Estimates, from a fitted model

In addition, the ML-estimated high-frequency relative permittivity of Cs₀.₉Rb₀.₁Br is 2.8.